Estimated by a model fitted to DFT

According to surrogate r²SCAN+rVV10, cubic ThRh3 (110)/tetragonal SnO2 (100) (remark: this method failed a lab check: work of separation) has a work of separation of 2.9 J/m2.
At the surrogate r²SCAN+rVV10 level, cubic Nb3Au (100)/tetragonal ZnGa2S4 (100) (remark: this method failed a lab check: work of separation) shows a work of separation of 2.4 J/m2.
According to surrogate r²SCAN+rVV10, tetragonal FePt (001)/tetragonal Ni2B (110) has a work of separation of 4.5 J/m2.
At the surrogate r²SCAN+rVV10 level, rhombohedral RbLuSe2 (10-14)/orthorhombic Na2PtO2 (001) shows a work of separation of 0.9 J/m2.
At the surrogate r²SCAN+rVV10 level, cubic KTaO3 (100)/orthorhombic SrZrO3 (101) shows a work of separation of 1.2 J/m2.
At the surrogate r²SCAN+rVV10 level, P63/mmc YSF(10-10) on I4/mmm Bi2O2Se(103) shows a work of separation of 0.5 J/m2.
At the surrogate r²SCAN+rVV10 level, rhombohedral MgB9N (0001)/hexagonal WS2 (0001) shows a work of separation of 0.4 J/m2.
According to surrogate r²SCAN+rVV10, orthorhombic Na2S5 (011)/rhombohedral KLaO2 (10-14) has a work of separation of 0.5 J/m2.
At the surrogate r²SCAN+rVV10 level, tetragonal Ni3P (100)/tetragonal KN3 (001) (remark: this method failed a lab check: work of separation) shows a work of separation of 0.8 J/m2.
At the surrogate r²SCAN+rVV10 level, tetragonal CuInS2 (101)/tetragonal InGaP2 (100) [zincblende (110)] shows a work of separation of 0.8 J/m2.
At the surrogate r²SCAN+rVV10 level, cubic Mo3Si (100)/monoclinic TaSe3 (001) shows a work of separation of 2.3 J/m2.
According to surrogate r²SCAN+rVV10, rhombohedral RbSmS2 (0001)/rhombohedral SnSb2Te4 (0001) has a work of separation of 0.3 J/m2.